# Values estimated by a neural network for possibly hypothetical materials (not simulated directly)

Y₉Al [Cmmm, #65], (061) facet by ML-DFT-r2SCAN => work function Φ 3.3 eV
Ca₂ThSi₈O₂₀ [I422, #97], boron dopant on a silicon site (B_Si) by ML-r2SCAN with HSE06 band edges (remark: further charges may be stable) => ε(0/-1) − Ev 2.0 eV
crystalline Zr₃Mo/HfSiO₄, with 4.5 interfacial O atoms per nm² by ML-DFT-r2SCAN (remark: a learned potential made the glass; this method failed a lab check) => eWF 3.9 eV
WLa on amorphous HfSiO4 by ML-DFT-r2SCAN (remark: a learned potential made the glass) => W_sep (unrelaxed) 2.3 J m-2
Si(110)–VNi₂Ga interface by ML-r2SCAN with HSE06 band edges (remark: this method failed a lab check) => electron injection barrier 0.5 eV
P4/mmm TiAlN2(001) [rock salt (100)] on Pm-3m RbHgF3(100) by ML-r2SCAN+rVV10 with HSE06 band edges (remark: this method failed a lab check) => electron injection barrier -0.1 eV
MgIn₂SnAs₄ [I4̄2m, #121], zinc dopant on an indium site (Zn_In) by ML-r2SCAN+rVV10 with HSE06 band edges (remark: further charges may be stable) => ε(0/-1) − Ev 0.0 eV
Mg₂FeIr₂ [I4/mmm, #139], (001) facet by ML-DFT-r2SCAN => work function Φ 2.7 eV
ZnZrNb₂O₈ [Pm, #6] by ML-r2SCANh => enthalpy of formation -2.9 eV/atom
glassy Bi₁₅.₆Zr₁₄.₄Ca₈.₉O₆₁.₁ by ML-r2SCAN+rVV10 (remark: a learned potential made the glass) => ρ 6.3 g/cm³
Li₂SrCaCuInN₄ [P2₁, #4] by ML-DFT-HSE06 => predicted energy band gap 1.4 eV
KOH·H₂O [Cmc2₁, #36], oxygen vacancy (V_O), under the most favorable growth conditions for the defect by ML-r2SCAN with HSE06 band edges (remark: further charges may be stable) => formation energy with the Fermi level at midgap 1.3 eV